# Machine-learning estimates for real and hypothetical materials (not simulated directly)

Calculations on a film of Pb(001) on PbWO4(101) (scheelite structure) with ML-r2SCAN+rVV10 with HSE06 band edges yield a barrier height ΦBn of 1.84 eV.

With ML-DD-RSH-CAM, we obtain for a sulfur antisite on the silver site (S_{Ag}) in Y3AgGeS7 [P6_3] (remark: further charges may be stable) a (+/0) defect level above the top of the valence band of 1.46 eV.

Calculations on amorphous Sb41S21Te38 with an ML model of a learned potential yield a volumetric mass density of 5.44 g/cm^3.

With ML-DFT (r2SCAN), we obtain for SrBiSe3 (001) [P2_12_12_1] an ionization potential (IP) of 5.20 eV.

With ML-r2SCAN+rVV10 with HSE06 band edges, we obtain for cubic Na2S(110) on rhombohedral Sr2NBr(10-14) a valence band offset Ev(Na2S) − Ev(Sr2NBr) of -1.44 eV.

With ML-DFT (r2SCAN), we obtain for ZnInAsTe [Pmn2_1] a r2SCAN electronic dielectric constant of 9.9.

Calculations on a neutral nitrogen-site vacancy (V_{N}) in Sr3Ca9Pd2N2 [C2/m] (at the N-rich extreme) with ML-r2SCAN+rVV10 yield an E_f of 2.54 eV.

With ML-r2SCAN with HSE06 band edges, we obtain for Mo3Ge on a ZnO(0001) substrate (remark: this method failed a lab check) a barrier height ΦBn of -0.24 eV.

Calculations on Li on Cd's site in Cu2CdGeS4 [Pmn21] with ML-r2SCAN with HSE06 band edges (remark: further charges may be stable) yield a (+/0) defect level above the top of the valence band of 0.01 eV.

With ML-DFT (r2SCAN), we obtain for Ru2ZrGa (110) [Fm-3m] a surface energy of 2.09 J m⁻².

With ML-r2SCAN+rVV10, we obtain for a tetragonal MoSi2(101)/tetragonal WO3(001) stack (remark: this method failed a lab check) a work per unit area to separate the interface into two free surfaces of 1.12 J m⁻².

Calculations on SrHfO3/Sr0.5Pb0.5Sn0.5Ti0.5O3, coherently strained to (001)-oriented PbHfO3 with an ML model of a dielectric-dependent hybrid + spin-orbit coupling (remark: this method failed a lab check) yield a conduction band offset Ec(Sr0.5Pb0.5Sn0.5Ti0.5O3) − Ec(SrHfO3) of -1.57 eV.

Calculations on Ti2Ga on 6H-SiC(000-1) with ML-r2SCAN with HSE06 band edges (remark: this method failed a lab check) yield a barrier height ΦBn of 0.66 eV.

Calculations on the (10-1) surface of Zr2NbC3N [C2/m] with ML-RPBE yield a RPBE-calculated adsorption energy E_ads for H2O of -0.46 eV.

Calculations on amorphous In0.44Ga0.28Zn0.14Sn0.14O1.5 with ML-r2SCAN+rVV10 (remark: a learned potential made the glass) yield a formation energy relative to the pure elements of -1.82 eV/atom.

Calculations on monolayer GaSe on Ir(110) with ML-r2SCAN+rVV10 yield a work of adhesion W_adh for rigid separation of 1.27 J m⁻².

Calculations on Cu2MgGeOS3 [C2] (temperature: 300) with ML-DFT (r2SCAN) yield a lattice contribution to the thermal conductivity at 300 K (directional average, single isotope per element, r2SCAN + BTE) of 4.7 W/(m·K).

With ML-r2SCAN+rVV10, we obtain for amorphous Hf0.86Lu0.14O1.93 (remark: a learned potential made the glass) a volumetric mass density of 9.48 g/cm^3.

With ML-r2SCAN+rVV10, we obtain for CdAcScTe2O [Cmcm] an electron effective mass m* of 0.80 m0.

Calculations on Ru on a 4H-SiC(0001) substrate with ML-DFT (r2SCAN) yield an areal energy density of the interface of 1.29 J m⁻².

Calculations on Na5Ni2O4 [P-1] with ML-DFT (r2SCAN) yield a predicted VBM–CBM gap of 0.60 eV.

With ML-r2SCAN+rVV10, we obtain for BeGe2P2 [P-4] a shear modulus G of 67 GPa.

With ML-DFT (r2SCAN), we obtain for Re3La/a-SiO2 (remark: a learned potential made the glass) a work of adhesion Wad for rigid separation of 2.02 J m⁻².

Calculations on YHfFe2 (001) [P4/mmm] with ML-DFT (r2SCAN) yield a vacuum work function of 2.59 eV.

Calculations on Mg3Si on amorphous HfO2 with ML-DFT (r2SCAN) (remark: a learned potential made the glass) yield a work of adhesion Wad for rigid separation of 2.18 J m⁻².

With ML-DFT (r2SCAN), we obtain for SrRu2Zn2B [P4/mmm] an ωp of 3.57 eV.

With ML-r2SCAN, without spin-orbit coupling, over all directions, we obtain for CaLa2Pa2Ag2O10 [P1] an electron effective mass m* of 12.4 m0.

With ML-DFT (r2SCAN), we obtain for BaNi3Ge2 (0001) [P6_3/mmc] a surface energy of 0.97 J m⁻².

With ML-r2SCAN with hybrid band edges, we obtain for the Si/a-ErPrO3 interface (remark: a learned potential made the glass; this method failed a lab check; 4f levels left out) a ΔEc (ErPrO3 relative to Si) of 1.63 eV.

Calculations on interstitial Al in CdAl4As4Se [R3m] with ML-r2SCAN+rVV10 with HSE06 band edges (remark: further charges may be stable) yield a (+/0) defect level above the top of the valence band of 2.13 eV.

Calculations on EuAgTiO4 [Pbcm] with ML-DFT (r2SCAN) yield an incompressibility of 133 GPa.

Calculations on Ca5MgSe6 [C2/m] (at T = 300 K) with ML-r2SCAN+rVV10 yield an isotopically pure lattice thermal conductivity of 7.4 W/(m·K).